# ML estimates

cubic Cs2PtCl6(111) on cubic RbGeI3(110) by ML-r2SCAN+rVV10 with HSE06 band edges -> E_v(Cs2PtCl6) - E_v(RbGeI3) -2.7 eV
Pnna BiNbO4(010) on P4/mbm RbAlF4(001) by ML-r2SCAN+rVV10 with HSE06 band edges -> E_v(BiNbO4) - E_v(RbAlF4) 2.7 eV
hexagonal AlN(11-20) on trigonal Ge2Sb2Te5(0001) by ML-r2SCAN+rVV10 with HSE06 band edges -> E_v(AlN) - E_v(Ge2Sb2Te5) -1.7 eV
cubic LiBr(100) on orthorhombic MgTi2O5(023) by ML-r2SCAN+rVV10 with HSE06 band edges -> E_v(LiBr) - E_v(MgTi2O5) 1.2 eV
InSe(0001) [P6_3/mmc] on CaFe2O4-type SrY2O4(001) by ML-r2SCAN+rVV10 with HSE06 band edges -> E_v(InSe) - E_v(SrY2O4) 0.7 eV
A-type Nd2O3(0001) on double perovskite Ca3WO6(001) by ML-r2SCAN+rVV10 with HSE06 band edges (remark: 4f levels left out) -> E_v(Nd2O3) - E_v(Ca3WO6) 0.6 eV
R-3c NdAlO3(10-14) on Pnma MoO3(100) by ML-r2SCAN+rVV10 with HSE06 band edges (remark: 4f levels left out) -> E_v(NdAlO3) - E_v(MoO3) 1.9 eV
tetragonal Li2CN2(101) on tetragonal Si3Ge(112) [diamond structure (110)] by ML-r2SCAN+rVV10 with HSE06 band edges -> E_v(Li2CN2) - E_v(Si3Ge) -2.3 eV
tetragonal MgF2(100) on SiO2(101) [I-42d] by ML-r2SCAN+rVV10 with HSE06 band edges -> E_v(MgF2) - E_v(SiO2) -1.5 eV
cubic CsCl(110) on cubic Ca3BiN(110) by ML-r2SCAN+rVV10 with HSE06 band edges -> E_v(CsCl) - E_v(Ca3BiN) -5.5 eV
tetragonal AlInP2(112) [zincblende (110)] on cubic Ge(111) by ML-r2SCAN+rVV10 with HSE06 band edges -> E_v(AlInP2) - E_v(Ge) -1.2 eV
P-3m1 ZrS2(0001) on P-3m1 La2O2Se(0001), fit 2 by ML-r2SCAN+rVV10 with HSE06 band edges -> E_v(ZrS2) - E_v(La2O2Se) -1.2 eV
Pmc21 InGaN2(100) [wurtzite (11-20)] on P-3m1 AgScSe2(10-12) by ML-r2SCAN+rVV10 with HSE06 band edges -> E_v(InGaN2) - E_v(AgScSe2) -1.0 eV
c-BN(110) on orthorhombic CaBr2(100), fit 3 by ML-r2SCAN+rVV10 with HSE06 band edges -> E_v(BN) - E_v(CaBr2) 0.0 eV
P63mc CdBr2(0001) [4H polytype] on R-3m RbNdS2(0001) by ML-r2SCAN+rVV10 with HSE06 band edges (remark: 4f levels left out) -> E_v(CdBr2) - E_v(RbNdS2) -3.7 eV
cubic MgTe2(110) on orthorhombic CaNb2O4(100) by ML-r2SCAN+rVV10 with HSE06 band edges -> E_v(MgTe2) - E_v(CaNb2O4) -0.8 eV